All values below are estimates from a machine-learned model of what the named method would give, not calculations or measurements. Some random noise has been added.

Q: What is the surrogate DFT-r2SCAN relaxed work of separation for the interface between chromium(110) and vanadium carbide (001) containing 13.0 atoms of chlorine per square nanometre (remark: not checked against measurements)? A: about 0.4 J/m^2.
Surrogate DFT-r2SCAN puts the relaxed work of separation (impurity left on the energetically preferred surface) for an interface holding 6.9e14 atoms/cm² of nitrogen between osmium(0001) and B-ended niobium diboride (0001) (remark: not checked against measurements) at about 1.55 J/m^2.
For Sn at the Si position paired with a Sc interstitial in zinc-blende Si0.5Ge0.5 (ordered arrangement of the alloy atoms), the pairing energy (neutral pair from neutral constituents, positive means attraction) expected from surrogate DFT-HSE06 is 0.5 eV.
Turning to the niobium-copper pair (Nb_i–Cu_i) in diamond cubic silicon, the surrogate DFT-HSE06 E_bind (energy released on pairing) for neutral pair from neutral constituents amounts to 1.01 eV.
We report the surrogate r2SCAN+rVV10 impurity-modified work of separation for magnesium(0001) on baddeleyite-structured hafnium oxide (-111) with a sheet density of 5.7e14 fluorine atoms per cm² where the two meet (remark: this method failed a lab check: a work of adhesion's change between two substrates) as about 1.1 J/m^2.
Note that the surrogate DFT-r2SCAN minimum segregation energy (interface minus semiconductor interior, at the most favourable site) for the Ru_i defect at the interface between lithium and SiGe(110) (remark: an idealized interface) is -0.9 eV.
Going by surrogate DFT-HSE06, the complex binding energy for neutral defects (energy cost of separating the pair) for an interstitial scandium atom adjacent to an interstitial copper atom in rutile germanium dioxide should be 0.4 eV.
Within surrogate DFT-r2SCAN, the minimum segregation energy (interface minus semiconductor interior, at the most favourable site) for zinc occupying one Si site at the junction of Ti<sub>3</sub>Ga and silicon(111) (remark: an idealized interface) comes to -1.8 eV.
This section concerns ruthenium monosilicide (110) covered first with a sheet density of 5.6e14 chlorine atoms per cm² and then with titanium nitride (001) (remark: not checked against measurements), whose relaxed separation work in surrogate DFT-r2SCAN is 0.3 J/m^2.
For the gold(111)/ditungsten carbide (111) interface with 12.2 atoms of fluorine per square nanometre (remark: this method has passed no lab check, and failed one on pairs that react), the work of separation (relaxed separated slabs minus the joined interface, per unit area, with the impurity on its preferred side) expected from surrogate r2SCAN+rVV10 is 0.4 J/m^2.
Here the complex binding energy (energy cost of separating the pair) for neutral defects for the complex formed by a vanadium dopant on a Sn site and a Sn vacancy in α-OSn (#129) is given by surrogate DFT-HSE06 as 1.20 eV.
The surrogate DFT-HSE06 prediction for the binding energy Eb (neutral defects, positive means attraction) of a nearest-neighbor W_Ge–La_Ge pair in quartz-type GeO2 is about 2.8 eV.
